Surrogate-model predictions

Calculations on a Li substitutional on Zn next to a Ge substitutional on Zn (Li_Zn–Ge_Zn) in zincblende zinc sulphide in F-43m with ML-DFT-HSE06 yield a binding energy (positive if they attract) (Ge_Zn(+2) + Li_Zn(-1) → Ge_Zn–Li_Zn(+1)) of 0.95 eV.
Calculations on interstitial Cu next to a Pt substitutional on C (Cu_i–Pt_C) in 4H-silicon carbide with estimated DFT-HSE06 yield a binding energy (positive if they attract) (Fermi level at the conduction band's bottom) of 0.96 eV.
Calculations on a Nb substitutional on Hf next to a K substitutional on Si (Nb_Hf–K_Si) in hafnon (hafnium orthosilicate) with estimated DFT-HSE06 yield a binding energy (positive if they attract) (K_Si(-3) + Nb_Hf(-1) → K_Si–Nb_Hf(-4)) of -0.49 eV.
With estimated DFT-HSE06, we obtain for a Sn substitutional on Hf next to an As substitutional on O (Sn_Hf–As_O) in monoclinic hafnia a binding energy (positive if they attract) (As_O(+3) + Sn_Hf(0) → As_O–Sn_Hf(+3)) of 0.74 eV.
Calculations on interstitial vanadium next to a S substitutional on N in wurtzite aluminum nitride with estimated DFT-HSE06 yield a binding energy (positive if they attract) (S_N(+1) + vanadium_i(+1) → S_N–vanadium_i(+2)) of -0.44 eV.
Calculations on a substitutional Ga impurity next to a substitutional Be impurity (Ga_C–Be_C) in cubic diamond (carbon) with surrogate DFT-HSE06 (remark: shallow levels aren't counted) yield a transition level above valence band (0/-1) of 1.61 eV.
With surrogate DFT-HSE06, we obtain for Si on W's site next to interstitial H in 2H-WSe2 in P63/mmc a binding energy (positive if they attract) (Si_W(-2) + H_i(+1) → Si_W–H_i(-1)) of 1.45 eV.
Calculations on interstitial vanadium next to interstitial O in silicon-I with ML-estimated DFT-HSE06 (remark: shallow levels aren't counted) yield a transition level above valence band (+2/+1) of 0.22 eV.
With ML-DFT-HSE06, we obtain for a substitutional Cl impurity next to a substitutional Al impurity (Cl_Ge–Al_Ge) in diamond-cubic germanium a binding energy (positive if they attract) (Al_Ge(-1) + Cl_Ge(+1) → Al_Ge–Cl_Ge(0)) of 1.25 eV.
With estimated DFT-r2SCAN, we obtain for K interstitial migration in stannic oxide in P4_2/mnm (rutile, singly positive) a migration barrier of 0.38 eV.
Calculations on interstitial vanadium next to a Zn substitutional on Ga in zincblende gallium(III) arsenide with surrogate DFT-HSE06 yield a binding energy (positive if they attract) (Zn_Ga(-1) + vanadium_i(+1) → Zn_Ga–vanadium_i(0)) of 0.51 eV.
With surrogate DFT-HSE06, we obtain for interstitial vanadium next to an O self-interstitial in alpha-aluminum oxide (remark: shallow levels aren't counted) a transition level above valence band (+1/0) of 3.68 eV.